| compound | space group | case | method | remark | result |
|---|---|---|---|---|---|
| LiLaYTaO6(111) slab | Pc | - | ML-r²SCAN | - | surface energy per unit area 1.14 J/m² |
| LiH(100) [Fm-3m] contacted by Cu(110) [Fm-3m] | - | - | ML-r2SCAN+rVV10 with HSE06 band edges | this method failed a lab check | electron barrier height 1.12 eV |
| Si12SnGeC14 | P1 | (102) surface | ML-r²SCAN | - | surface energy per unit area 2.69 J/m² |
| Bi2Se3(0001) [R-3m] on top of CaF2(111) [Fm-3m] | - | - | ML-r2SCAN+rVV10 with HSE06 band edges | - | VBO (film relative to the substrate) 3.74 eV |
| glassy Zr41P27Ta17Cu15 | - | - | ML-r²SCAN | a learned potential made the glass | per-atom formation energy -0.65 eV atom⁻¹ |
| C4H20N4O6P2Zn | P21/c | - | ML-r2SCAN+rVV10 | - | bulk modulus B 22.6 GPa |
| ScAg4/AlGaN2(000-1) interface | - | - | ML-r²SCAN | - | interfacial energy 0.85 J/m² |
| YIrAl2 | Cmcm | - | ML-r²SCAN | - | elastic shear modulus 47.3 GPa |
| Rh2Si/Ga2AsSb(110) interface | - | - | ML-r²SCAN | - | interfacial energy 0.68 J/m² |
| In(101)/ZrC(001) interface | - | - | ML-r2SCAN+rVV10 | this method failed a lab check | ideal work of separation (W_sep) 1.61 J/m² |
| SrZn2Se3 | Cc | temperature: 300 | ML-r²SCAN | - | direction-averaged phonon thermal conductivity of the isotopically pure crystal at 300 K from the Boltzmann transport equation with r2SCAN 0.99 W/m-K |
| CsCo2ScCl8 | P-1 | - | ML-r2SCAN+U+rVV10 | - | electron effective mass 24.0 m₀ |
| Al5O6N(001) slab | C2/m | - | ML-r2SCAN+rVV10 | - | surface energy per unit area 1.87 J/m² |
| B6P(01-12) [R-3m] on a TaB2(0001) [P6/mmm] substrate | - | - | ML-r2SCAN+rVV10 | this method failed a lab check | separation work 5.03 J/m² |
| Ag3PS4 (silver thiophosphate) | Pmn21 | F_S defect | ML-r2SCAN with HSE06 band edges | further charges may be stable | charge-state transition level (1+/0) referenced to the VBM 1.50 eV |
| KGa3SnP4 | P63mc | temperature: 300 | ML-r2SCAN+rVV10 | - | direction-averaged phonon thermal conductivity of the isotopically pure crystal at 300 K from the Boltzmann transport equation with r2SCAN 9.9 W/m-K |
| C4H6Fe2O6 | P21/c | - | ML-r2SCAN+U+rVV10 and HSE06 | - | electronic part of the relative permittivity (ε_el) 2.84 |
| TlTbCl4 | I41/amd | - | ML-r²SCAN | - | electron effective mass 1.52 m₀ |
| Ba3Ni9CO20 | P63/mmc | - | ML-r²SCAN | - | electronic part of the relative permittivity (ε_el) 6.50 |
| RePt–SiO2 interface | - | - | ML-r²SCAN | a learned potential made the glass | unrelaxed work of separation 0.55 J/m² |
| Na(110)/Ni2Si(100) interface | - | - | ML-r2SCAN+rVV10 | this method failed a lab check | ideal work of separation (W_sep) 1.50 J/m² |
| C20H18Ti2S6 | Pc | - | ML-r2SCAN+rVV10 | - | elastic shear modulus 5.9 GPa |
| HoRbZnAs2 | P3m1 | - | ML-r²SCAN | without LO-TO splitting | highest Γ-point phonon frequency 200 1/cm |
| AgCl(100) [Fm-3m] on top of WS2(0001) [P63/mmc] | - | - | ML-r2SCAN+rVV10 with HSE06 band edges | - | VBO (film relative to the substrate) -0.39 eV |
| CsAgPuS3 | Cmcm | (170) surface | ML-r2SCAN+rVV10 | - | ionization potential 4.41 eV |
| Ca2ZrNi9 | R-3m | - | ML-r²SCAN | - | bulk modulus B 137 GPa |
| Fr2Au | P-3m1 | neutral Va_Au defect, Au-rich regime | ML-r²SCAN | - | ΔE_f 0.42 eV |
| Sr2ZrSe4 | Cmmm | - | ML-r²SCAN | - | bulk modulus B 38.5 GPa |
| Y3ScO6 | Ia-3 | Cl_O defect | ML-r2SCAN with HSE06 band edges | further charges may be stable | charge-state transition level (0/1−) referenced to the VBM 5.01 eV |
| Rb3V2P4N11 | P1 | P vacancy | ML-HSE06 | further charges may be stable | charge-state transition level (1+/0) referenced to the VBM 1.27 eV |
| glassy W53Zr26Mo21 | - | - | ML-r²SCAN | a learned potential made the glass | mass per unit volume 13.17 g/cm3 |
| Ga0.3125Al0.6875As/GaP0.25As0.75 heterojunction on AlP(110) | - | - | ML-HSE06 with spin–orbit coupling | this method failed a lab check | CBO (second layer relative to the first layer) 0.34 eV |